Surrogate-model predictions

{"formula": "monoclinic ZrO2", "sg": "P21/c", "case": "complex of Se substituting for O and substitutional Ga on the Zr site at nearest-neighbour separation", "xc": "ML-estimated HSE06", "remark": "shallow levels aren't counted", "transition level above valence band (+3/+1) [eV]": 1.28}
{"formula": "wurtzite AlN", "sg": "P63mc", "case": "nearest-neighbor pair of a vacant Al site and a W_Al substitution", "xc": "ML-HSE06", "remark": "shallow levels aren't counted", "-1/-2 thermodynamic level (from VBM) [eV]": 3.77}
{"formula": "wurtzite ZnO", "sg": "P63mc", "case": "nearest-neighbor pair of a missing O atom and a K_Zn substitution", "xc": "surrogate HSE06", "remark": "shallow levels aren't counted", "transition level above valence band (+1/-1) [eV]": 2.28}
{"formula": "4H-SiC", "case": "complex of gallium on the silicon site and tin replacing a carbon atom", "xc": "ML-HSE06", "remark": "shallow levels aren't counted", "0/-1 ionization level above the VBM [eV]": 1.6}
{"formula": "α-Al2O3", "sg": "R-3c", "case": "Sn on Al's site next to Te on O's site", "xc": "ML-predicted HSE06", "remark": "shallow levels aren't counted", "location of ε(+2/+1) above the valence band edge [eV]": 1.5}
{"formula": "β-Ga2O3", "sg": "C2/m", "case": "C_O-O_i pair", "xc": "estimated HSE06", "remark": "shallow levels aren't counted", "ε(0/-2) referenced to the valence band edge [eV]": 3.79}